Estimates for ideal, clean interfaces

Nb3Ge(110)/K2PtCl4(001) interface by surrogate r²SCAN+rVV10 (remark: this method failed a lab check: work of separation) → work of separation (WoS) 1.73 J/m²
cubic TaC(100) grown on tetragonal WB(001) by surrogate r²SCAN+rVV10 → work of separation (WoS) 3.82 J/m²
V(110) on Fe2P-type Pd$_{2}$Si(11−21) by surrogate r²SCAN+rVV10 (remark: this method has passed no lab check, and failed one on pairs that react) → interfacial cleavage energy 4.27 J/m²
Al(111) on Ta2C(0001) (anti-CdI2 structure) by surrogate r²SCAN+rVV10 (remark: this method has passed no lab check, and failed one on pairs that react) → interfacial cleavage energy 4.05 J/m²
trigonal Zr$_{5}$Te$_{6}$(11-20) grown on cubic Mo$_{3}$Ga(100) by surrogate r²SCAN+rVV10 → work of separation (WoS) 3 J/m²
Pm-3m TbHg(110) on P63/mmc NiSb(10-11) by surrogate r²SCAN+rVV10 → work of separation (WoS) 2.61 J/m²
cubic LaRh$_{2}$(111) grown on cubic LuMg(111) by surrogate r²SCAN+rVV10 → work of separation (WoS) 3.5 J/m²
hexagonal Ti$_{2}$InN(0001) grown on L10 NbIr(100) by surrogate r²SCAN+rVV10 → work of separation (WoS) 5.5 J/m²
cubic Laves phase PrPt$_{2}$(110) grown on orthorhombic MgSiN$_{2}$(010) by surrogate r²SCAN+rVV10 (remark: this method failed a lab check: work of separation) → work of separation (WoS) 2.08 J/m²
orthorhombic Co$_{2}$Si(100) grown on orthorhombic Pt$_{3}$Ge$_{2}$(100) by surrogate r²SCAN+rVV10 → work of separation (WoS) 3.9 J/m²
I4/mmm Pt2Si(101) on R3c Ag3AsSe3(11-20) by surrogate r²SCAN+rVV10 (remark: this method failed a lab check: work of separation) → work of separation (WoS) 1.35 J/m²
Pnma TiB(001) on Fm-3m HoS(100) by surrogate r²SCAN+rVV10 → work of separation (WoS) 2.09 J/m²
fcc Co(110) grown on rhombohedral Ba$_{3}$Nb$_{2}$O$_{8}$(0001) by surrogate r²SCAN+rVV10 (remark: this method failed a lab check: work of separation) → work of separation (WoS) 0.35 J/m²
P63/mmc BN(0001) on P2/c ScNbO4(110) by surrogate r²SCAN+rVV10 → work of separation (WoS) 0.31 J/m²
cubic CaO(100) grown on cubic SrTe(100) by surrogate r²SCAN+rVV10 → work of separation (WoS) 0.57 J/m²
tetragonal BaSe$_{3}$(100) grown on cubic LaP(100) by surrogate r²SCAN+rVV10 → work of separation (WoS) 0.96 J/m²